Predictions of a model fitted to DFT for possibly hypothetical materials (not simulated directly)

1. GaAs0.875Sb0.125/Al0.4375Ga0.5625As on GaAs(110): ML-HSE06 + spin-orbit coupling (remark: this method failed a lab check) conduction band offset ΔEc (positive if lower in the first layer) 0.37 eV
2. Rh(001)/LaPO₄(001) interface: ML-r2SCAN+rVV10 with HSE06 band edges electron Schottky barrier 3.69 eV
3. Al0.875Ga0.125As0.1875P0.8125/In0.125Al0.875As0.6875P0.3125 on GaAs(001): ML-HSE06 + spin-orbit coupling (remark: this method failed a lab check) valence band offset ΔEv (positive if lower in the second layer) -0.16 eV
4. β-Ga₀.₇₅Al₁.₂₅O₃/β-Al₀.₅In₀.₂₅Ga₁.₂₅O₃ heterostructure (substrate: β-Ga₂O₃(2̄01)): an ML model of a dielectric-dependent hybrid + spin-orbit coupling (remark: this method failed a lab check) valence band offset ΔEv (positive if lower in the second layer) -0.42 eV
5. orthorhombic Ca₂V₂O₇(110) surface [#36], from the bulk band edges: ML-r2SCAN E_vac − E_VBM 6.88 eV
6. orthorhombic FeCoSi(210) surface [#62]: ML-r2SCAN workfunction 4.81 eV
7. orthorhombic AlVCo₃Ge₂(120) surface [#39]: ML-r2SCAN surface energy 1.87 J m⁻²
8. PtIr2(NH3)10Cl10 [C2/m]: ML-HSE06 estimated Eg 2.61 eV
9. cubic ScBe₁₃ [#226]: ML-r2SCAN plasma frequency 4.22 eV
10. P6̄m2 WN(101̄0)/Amm2 BaTiO₃(010) interface, lattice match 3: ML-r2SCAN+rVV10 (remark: this method failed a lab check) ideal work of separation 1.11 J m⁻²
11. triclinic Cu₄P₃Se₄ [#2]: ML-r2SCAN+rVV10 hole eff. mass 1.07 mₑ
12. Be in Co at 450 K: ML-r2SCAN grain-boundary segregation free energy ΔG_seg -0.33 eV
13. Pb₀.₅Ca₀.₅HfO₃/BaGe₀.₅Sn₀.₅O₃ heterostructure (substrate: PbHf₀.₂₅Sn₀.₇₅O₃(001)): an ML model of a dielectric-dependent hybrid + spin-orbit coupling (remark: this method failed a lab check) valence band offset ΔEv (positive if lower in the second layer) 1.08 eV
14. monolayer MoSSe (Se side down) on Nb2CS2: ML-r2SCAN+rVV10 energy per unit area to separate the interface into unrelaxed slabs 0.36 J m⁻²
15. NaY3F10 [Fm-3m], (111) surface, from the bulk band edges: ML-HSE06 E_vac − E_VBM 10.10 eV
16. Ca9Zr4Co10Ge17 [P4/mmm], (102) surface: ML-r2SCAN workfunction 3.62 eV
17. orthorhombic CuRuO₄(001) surface [#63]: ML-r2SCAN+rVV10 workfunction 6.20 eV
18. triclinic Ge(NH₃)₂(CH₄)F₄·H₂O(001) surface [#1]: ML-r2SCAN+rVV10 surface energy 0.17 J m⁻²
19. monoclinic C₈H₁₂O₂S [#4]: ML-r2SCAN shear modulus 5.0 GPa
20. Ga₀.₈₇₅Al₀.₁₂₅N/Al₀.₇₅In₀.₂₅N heterostructure (substrate: GaN(101̄0)): ML-HSE06 + spin-orbit coupling (remark: this method failed a lab check) conduction band offset ΔEc (positive if lower in the first layer) -0.08 eV
21. amorphous Sc47Si34Y19 oxynitride with 40% N: ML-HSE06 (remark: a learned potential made the glass) estimated Eg (with band tails) 3.94 eV
22. rhombohedral ordered Mg₀.₅Cd₀.₅Te [#160], neutral vacancy on the tellurium sublattice (V_{Te}), Te-rich growth conditions: ML-r2SCAN+rVV10 formation energy 2.97 eV
23. PbTiO₃/BaGeO₃ heterostructure (substrate: PrScO₃(001)): an ML model of a dielectric-dependent hybrid + spin-orbit coupling (remark: this method failed a lab check) conduction band offset ΔEc (positive if lower in the first layer) -1.58 eV
24. tetragonal BaAlO₂F [#123]: ML-r2SCAN estimated Eg 3.69 eV